ML-DFT (r2SCAN) predicts that one scandium and one phosphorus atom with their lattice sites swapped in orthorhombic P4Sc3Th [Cmmm, no. 65] (charge: 0) has an E_f (close antisite pair) of 6.23 eV.
ML-DFT (r2SCAN) predicts that one aluminum and one strontium atom with their lattice sites swapped in trigonal Al2HfO8Sr3 [P-3m1, no. 164] (charge: 0) has an E_f (close antisite pair) of 3.94 eV.
ML-DFT (r2SCAN) gives one selenium and one titanium atom with their lattice sites swapped in orthorhombic Se2Ti9 [Pbam, no. 55] (charge: 0) an E_f (close antisite pair) of 1.89 eV.
ML-DFT (r2SCAN) gives one gold and one magnesium atom with their lattice sites swapped in monoclinic Au6MgSc [C2/m, no. 12] (charge: 0) an E_f (close antisite pair) of 0.44 eV.